# Approximate values from a learned model for materials that may not exist (not simulated directly)

* amorphous Sc0.9Hf0.1O1.33N0.15/GaN interface: ML-r²SCAN with hybrid band edges (remark: a learned potential made the glass; this method failed a lab check) conduction band discontinuity ΔEc (positive if higher in the insulator) 1.50 eV
* InRuO4 in P2_1/c, O vacancy hopping, ion charge: -2, path: the easiest: ML-r²SCAN on a learned potential's paths migration energy 0.86 eV
* ZrPd3 deposited on CdS (0001): ML-r2SCAN meta-GGA γ_int 0.72 J m⁻²
* Cu6NbVTe8 in P-42m, W_Nb defect: ML-r²SCAN+rVV10 with HSE06 band edges (remark: further charges may be stable) ε(0/+1) − Ev 0.95 eV
* Mo-terminated MoC (0001) with an Ir (001) overlayer: ML-r²SCAN+rVV10 (remark: this method failed a lab check) ideal work of separation (W_sep) 6.24 J m⁻²
* SrWSiN4 in P1: ML-r2SCAN meta-GGA εs 12.2
* KRb7Er8S2O14 in I4_1/amd, (103)-oriented surface, from the bulk band edges: ML-HSE06 hybrid DFT (remark: 4f levels left out) ionization energy 3.35 eV
* Fe2(IO3)3 in P-1: ML-r2SCAN meta-GGA conduction-band effective mass 7.6 m₀
* SrGdSbSe2O9 in R3m: ML-r2SCAN meta-GGA estimated band gap Eg 3.52 eV
* Ba9La3Mg5Nb7O36 in P63/mmc: ML-r2SCAN meta-GGA (remark: without LO-TO splitting) maximum zone-center phonon frequency (no LO-TO splitting) 844 cm-1
* MgTe in F-43m, F on Te's site: ML-r²SCAN+rVV10 with HSE06 band edges (remark: further charges may be stable) ε(−1/0) − Ev 2.39 eV
* Mg6Y2Co4O15 in P2/c: ML-r²SCAN+U G 98 GPa
* Hf2ZnCu3Ni13As9 in Pma2: ML-r2SCAN meta-GGA Drude plasma frequency 2.62 eV
* Pbcn V2C(110) on I-42d CuGaSe2(101): ML-r²SCAN+rVV10 (remark: this method failed a lab check) separation work 3.15 J m⁻²
* BaRhWO6 in P312, absolute temperature 300 K: ML-r2SCAN meta-GGA monoisotopic lattice thermal conductivity 2.88 W/(m·K)
* Sc2Mo4O15 in P21/c, Mo and Sc on each other's sites, charge: 0: ML-r2SCAN meta-GGA E_f (close antisite pair) 3.83 eV